# Machine-learning estimates

Q: What does ML-r²SCAN give for Zr<sub>4</sub>W<sub>2</sub>O (Fd-3m, cubic)?
A: The shear modulus of elasticity is 71 GPa.

Q: What does ML-r²SCAN give for Nd<sub>6</sub>InSi<sub>2</sub> (Immm, orthorhombic)?
A: The shear modulus of elasticity is 30 GPa.

Q: What does ML-r²SCAN give for Ta<sub>10</sub>In<sub>5</sub>Co<sub>6</sub>Ni<sub>4</sub>Sb<sub>5</sub> (I-42d, tetragonal)?
A: The shear modulus of elasticity is 87 GPa.

Task: estimate the ML-r²SCAN result for Sc<sub>3</sub>ZrRu (C2/m, monoclinic).
Answer: shear modulus of elasticity 41 GPa